Estimated by a model fitted to DFT

tetragonal In (110)/rhombohedral NiS (02-21) interface by surrogate r²SCAN+rVV10 → work of separation 1.17 J/m²
I4/mcm Pt3Ge(211) on Pm-3m MgAu(110) by surrogate r²SCAN+rVV10 → work of separation 2.71 J/m²
I-4 Zr3Te(110) on I-42d CaGeN2(001) by surrogate r²SCAN+rVV10 (remark: this method failed a lab check: work of separation) → work of separation 4.03 J/m²
tetragonal SnO$_{2}$ (100)/orthorhombic Ca$_{3}$SiO (001) interface by surrogate r²SCAN+rVV10 → work of separation 2.19 J/m²
cubic VN (100)/tetragonal Ba$_{2}$ZnN$_{2}$ (001) interface by surrogate r²SCAN+rVV10 (remark: this method failed a lab check: work of separation) → work of separation 1 J/m²
Cmcm ZrSi2(010) on R-3m Sb2Te2Se(0001) by surrogate r²SCAN+rVV10 (remark: this method failed a lab check: work of separation) → work of separation 1.6 J/m²
Co (0001) deposited on Sn-ended Ti$_{2}$SnC (0001) (211 MAX type) by surrogate r²SCAN+rVV10 (remark: this method has passed no lab check, and failed one on pairs that react) → work of separation 3.13 J/m²
cubic Cu (111)/cubic ScN (100) interface by surrogate r²SCAN+rVV10 (remark: this method failed a lab check: work of separation) → work of separation 1.59 J/m²
cubic Na$_{2}$S (110)/cubic Th$_{3}$Sb$_{4}$ (110) interface by surrogate r²SCAN+rVV10 → work of separation 0.85 J/m²
Ni(001) on LaScO3(100) (orthorhombic perovskite structure) by surrogate r²SCAN+rVV10 (remark: this method failed a lab check: a work of adhesion's change between two substrates) → work of separation 1.79 J/m²
P63/mmc Ho(0001) on C2/m CoGe(100) by surrogate r²SCAN+rVV10 → work of separation 3.6 J/m²
hexagonal Zr (10-10)/orthorhombic Ba$_{2}$ZnSb$_{2}$ (010) interface by surrogate r²SCAN+rVV10 (remark: this method failed a lab check: work of separation) → work of separation 1.51 J/m²
rhombohedral Ni$_{3}$C (10-14)/orthorhombic ScSi (010) interface by surrogate r²SCAN+rVV10 → work of separation 3.98 J/m²
cubic CuI (100)/orthorhombic Sr$_{2}$In$_{2}$O$_{5}$ (100) interface by surrogate r²SCAN+rVV10 → work of separation 1.66 J/m²
hexagonal NbAu$_{2}$ (11-20)/cubic NbN (100) interface by surrogate r²SCAN+rVV10 → work of separation 2.54 J/m²
Pnma PtSi(101) on P63/mmc Nb2AlC(0001) by surrogate r²SCAN+rVV10 → work of separation 4.44 J/m²